Compound  Space group  Case  Functional  Remark  Result
Ca3Pm3TlSnN2  Ima2, no. 46  -  ML-r2SCAN+rVV10  -  energy of formation -1.08 eV/atom
Ta3Mo4PO22  Pnma, no. 62  Li interstitial defect  ML-r2SCAN with HSE06 band edges  further charges may be stable  transition level above valence band (+1/0) 3.44 eV
Ni8AlSi2  R-3, no. 148  (0001) facet  ML-DFT (r2SCAN)  -  work function 4.69 eV
I dissolved in Co (hcp) at 550 K  -  -  ML-DFT (r2SCAN)  -  free energy of segregation to grain boundaries -1.16 eV
CdAlAsSe  P3m1, no. 156  (01-13) facet  ML-r2SCAN+rVV10  -  ionization energy 5.72 eV
Y5Al3Cr2Co3C4  P4/mmm, no. 123  -  ML-DFT (r2SCAN)  -  shear modulus 75 GPa
amorphous In–Ge–As–P (39 at.% In, 14 at.% Ge, 3 at.% As and 44 at.% P)  -  -  ML-r2SCAN+rVV10  a learned potential made the glass  density 5.34 g/cm³
InSbO3  I-43m  -  ML-DD-RSH-CAM with spin-orbit coupling  -  estimated band gap 4.54 eV
TiN(001) on BeAl2O4(101) (olivine structure)  -  -  ML-r2SCAN+rVV10 with HSE06 band edges  -  electron barrier 3.65 eV
LaBiO3  R-3, no. 148  -  ML-hybrid DFT (HSE06)  -  electronic permittivity 4.51
RhPt3Si4  P21/m  (11-2) surface  ML-DFT (r2SCAN)  -  work function 4.98 eV
rubidium sulfide (111) [Fm-3m]/indium monoselenide (0001) [R3m] heterojunction  -  -  ML-r2SCAN+rVV10 with HSE06 band edges  -  valence offset (film less substrate) 1.01 eV